Surrogate-model predictions

Crystal & Theory & Remark & Result \\
\hline
P4/mmm CuAu (110)/P4/mbm YB$_4$ (100) & ML-estimated r2SCAN+rVV10 & - & work of interfacial separation 2.7 J/m² \\
I4/mmm In (101)/Fddd TiSi$_2$ (010) & ML-estimated r2SCAN+rVV10 & - & work of interfacial separation 1.5 J/m² \\
I4$_1$/amd YSi$_2$ (001)/R$\bar{3}$m MoB$_2$ (10$\bar{1}$4) & ML-estimated r2SCAN+rVV10 & - & work of interfacial separation 2.5 J/m² \\
C2/m Zn$_2$V$_2$O$_7$ (021)/Ia$\bar{3}$ Y$_2$O$_3$ (110) & ML-estimated r2SCAN+rVV10 & - & work of interfacial separation 0.9 J/m² \\
Fm$\bar{3}$m Pd (100)/Pnma LaLuO$_3$ (100) & ML-estimated r2SCAN+rVV10 & this method failed a lab check: work of separation & work of interfacial separation 1.7 J/m² \\
Pm$\bar{3}$m LaPd$_3$ (100)/Ccce AuSn$_4$ (010) & ML-estimated r2SCAN+rVV10 & - & work of interfacial separation 2.7 J/m² \\
P6$_3$/mmc Ti$_2$GaC (0001)/P6$_3$/mmc Ru (10$\bar{1}$1) & ML-estimated r2SCAN+rVV10 & - & work of interfacial separation 6 J/m² \\
R$\bar{3}$ MgTiO$_3$ (01$\bar{1}$2)/I$\bar{4}$2d AgInSe$_2$ (101) & ML-estimated r2SCAN+rVV10 & - & work of interfacial separation 0.6 J/m² \\
R$\bar{3}$m MgAl$_2$Se$_4$ (0001)/F$\bar{4}$3m AlP (111)A & ML-estimated r2SCAN+rVV10 & - & work of interfacial separation 0.3 J/m² \\
P$\bar{3}$1c Ti$_6$O (0001)/Fm$\bar{3}$m PbSe (110) & ML-estimated r2SCAN+rVV10 & this method failed a lab check: work of separation & work of interfacial separation 2.3 J/m² \\
P63/mmc Pt2Si3(0001) on Cmc21 MoP2(111) & ML-estimated r2SCAN+rVV10 & - & work of interfacial separation 2.4 J/m² \\
Pm-3n Mo3Ge(110) on Pm-3m ScF3(110) & ML-estimated r2SCAN+rVV10 & this method failed a lab check: work of separation & work of interfacial separation 0.9 J/m² \\
Ce (001) in contact with Li$_3$PO$_4$ (010) & ML-estimated r2SCAN+rVV10 & this method failed a lab check: a work of adhesion's change between two substrates & work of separation (WoS) 0.7 J/m² \\
P6$_3$/mmc V$_2$GaC (0001)/Pm$\bar{3}$m HoHg (110) & ML-estimated r2SCAN+rVV10 & - & work of interfacial separation 3.2 J/m² \\
Pm$\bar{3}$m PrHg (111)/F$\bar{4}$3m CdTe (110) & ML-estimated r2SCAN+rVV10 & this method failed a lab check: work of separation & work of interfacial separation 1.5 J/m² \\
Fddd RuGa$_2$ (001)/F$\bar{4}$3m GaAs (100) & ML-estimated r2SCAN+rVV10 & - & work of interfacial separation 1.8 J/m² \\
P$\bar{6}$m2 TaN (10$\bar{1}$0)/Fm$\bar{3}$m Rh (110) & ML-estimated r2SCAN+rVV10 & - & work of interfacial separation 2.8 J/m² \\
Pm$\bar{3}$m TmTl (100)/C2/c GdNbO$_4$ (110) & ML-estimated r2SCAN+rVV10 & this method failed a lab check: work of separation & work of interfacial separation 2 J/m² \\
Pm$\bar{3}$m ThRh$_3$ (100)/P4/nmm PrOCl (001) & ML-estimated r2SCAN+rVV10 & this method failed a lab check: work of separation & work of interfacial separation 1.1 J/m² \\
R-3m Bi(0001) on Pm-3m ZrIr3(100) & ML-estimated r2SCAN+rVV10 & - & work of interfacial separation 2.7 J/m² \\
P6$_3$/mmc Co (0001)/I$\bar{4}$2d CuGaS$_2$ (101) & ML-estimated r2SCAN+rVV10 & this method failed a lab check: work of separation & work of interfacial separation 1.9 J/m² \\
Pnma TiB (001)/Fm$\bar{3}$m SrS (100) & ML-estimated r2SCAN+rVV10 & this method failed a lab check: work of separation & work of interfacial separation 1.3 J/m² \\
Pnma NiSi(111) on Cmcm Hf3AlN(001) & ML-estimated r2SCAN+rVV10 & - & work of interfacial separation 4.7 J/m² \\
Pm$\bar{3}$n Cr$_3$Si (110)/P6$_3$/mcm Hf$_5$Si$_3$ (10$\bar{1}$0) & ML-estimated r2SCAN+rVV10 & - & work of interfacial separation 4.9 J/m² \\
Fm$\bar{3}$m CaO (100)/I4$_1$/a SrMoO$_4$ (001) & ML-estimated r2SCAN+rVV10 & - & work of interfacial separation 0.5 J/m² \\
I4/mcm Hf2Ge(112) on I4/mmm Ca4P2O(101) & ML-estimated r2SCAN+rVV10 & this method failed a lab check: work of separation & work of interfacial separation 1.5 J/m² \\
Pm$\bar{3}$m CuAu$_3$ (110)/Fm$\bar{3}$m Al (111) & ML-estimated r2SCAN+rVV10 & - & work of interfacial separation 2.7 J/m² \\